Read every value below as a machine-learned estimate of what the stated method would give, not as a calculation or measurement. Some random noise has been added.

ML-estimated HSE06 | the C-on-Al substitution paired with interstitial S at nearest-neighbour distance in Al2O3 (C2/m) (remark: all defects neutral) | pair binding energy | 4.4 eV
Density functional theory with ML-estimated r2SCAN+rVV10 puts the work of separation after relaxation for Ta(110) on TiN(110) (rock salt structure) with an amount of Cl equivalent to 1/4 ML where the two meet (remark: this method has passed no lab check, and failed one on pairs that react) at 1.70 J/m2.
According to ML-estimated HSE06, the neutral-state binding energy for F at an interstitial site paired with Na at an interstitial site at nearest-neighbour distance in θ-Al2O3 equals about 5.1 eV.
Checked the ML-estimated HSE06 complex binding energy (sum of the two neutral formation energies minus that of the neutral pair) for a complex of the Sb-on-O substitution and an interstitial Al atom at nearest-neighbour separation in HfZrO4 (Pc) and got 2.1 eV.
ML-estimated r2SCAN+rVV10 | an overlayer of Co(0001) on rutile-type TiO2(100) with O at an areal density of 8.6 nm^-2 at the buried interface (remark: this method failed a lab check: a work of adhesion's change between two substrates) | relaxed interfacial work of separation | 0.2 J/m2
When Si with Ca on the Si sublattice sitting right next to Zn occupying one Si site (remark: all defects neutral) is treated with ML-estimated HSE06, the defect-pair binding energy is about 1.8 eV.
Density functional theory with ML-estimated HSE06 puts the neutral-pair binding energy for the 1NN complex of one Y atom in place of a host Si atom with a vacancy left by a missing O atom in HfSiO4 at about 5.88 eV.
With exchange and correlation described by ML-estimated r2SCAN, the dopant segregation energy (positive if the dopant prefers the semiconductor interior to every interface site) for one Zn atom in an interstitial position in the interfacial region of amorphous Hf0.5Zr0.5O1.45N0.36/Si(001) (remark: an idealized interface; a learned potential made the glass) is -1.7 eV.
ML-estimated r2SCAN+rVV10 puts the relaxed work of separation (cost per unit area of detaching the film, with the impurity on the more favourable face) for an interface holding 1.09 ML of F between In(101) and Mn5Si3-type Ti5Si3(10-10) (remark: this method has passed no lab check, and failed one on pairs that react) at about 0.6 J/m2.
The ML-estimated HSE06 neutral binding energy (referenced to the two isolated neutral defects, positive if pairing is favoured) for the nearest-neighbour pair of the Bi-on-Se substitution and P at a site normally held by Mo in monolayer MoSe2 is about 1.3 eV.
The work of separation after relaxation for the interface between Bi(0001) and Nb2O5(111) (B-type pentoxide structure) containing C impurities at 1.1e15 cm⁻² (remark: this method failed a lab check: a work of adhesion's change between two substrates), according to ML-estimated r2SCAN+rVV10, is 0.6 J/m².
